# Learned estimates of DFT results

[ML-DFT (r2SCAN)] SrCr₆As₄ (P-6m2): cell volume per atom = 17 Å3/atom
[ML-r²SCAN+rVV10] N₃Te₂Se₆ (Cccm): cell volume per atom = 26 Å3/atom